ML estimates for materials that may not exist (not first-principles results).

Q: What does ML-r²SCAN+rVV10 give for Ge1 Hf2 Mn4 Rb2 Se11 (space group P2_1/c, No. 14)?
A: The estimated energy band gap is 0.90 eV.

Q: What does ML-DFT (r2SCAN) give for Mo1 Sn1 V14 (space group P4/mmm, No. 123)?
A: The estimated energy band gap is 0.00 eV.

Task: estimate the ML-DFT (r2SCAN) result for Cd1 Mg2 Se5 Zn2 (space group I-4m2, No. 119).
Answer: estimated energy band gap 2.03 eV

Task: estimate the ML-r²SCAN+rVV10 result for C6H6N4O3Pb (space group P-1, No. 2).
Answer: estimated energy band gap 3.03 eV

Task: estimate the ML-DFT (r2SCAN) result for Al1 Nb7 (space group R-3m, No. 166).
Answer: estimated energy band gap 0.00 eV

Task: estimate the ML-r²SCAN+rVV10 result for Ba2 I1 O4 P1 (space group Pbca, No. 61).
Answer: estimated energy band gap 4.99 eV

Q: What does ML-DFT (r2SCAN) give for BaAl2Si2B2O11 (space group C2221)?
A: The estimated energy band gap is 5.89 eV.

Task: estimate the ML-r²SCAN+rVV10 result for Bi3 Pt3 Y2 Yb1 (space group F-43m, No. 216).
Answer: estimated energy band gap 0.00 eV

Task: estimate the ML-DFT (r2SCAN) result for Nb4 Pd2 Zr5 (space group C2/m, No. 12).
Answer: estimated energy band gap 0.00 eV

Q: What does ML-DFT (r2SCAN) give for Al1 Co1 Ni1 Sc1 (space group F-43m, No. 216)?
A: The estimated energy band gap is 0.00 eV.

Task: estimate the ML-DFT (r2SCAN) result for Cu1 In1 Ni1 Pd1 (space group I-4m2, No. 119).
Answer: estimated energy band gap 0.00 eV

Q: What does ML-r²SCAN+rVV10 give for Hf1 O8 Sn1 Zr2 (space group P1, No. 1)?
A: The estimated energy band gap is 4.20 eV.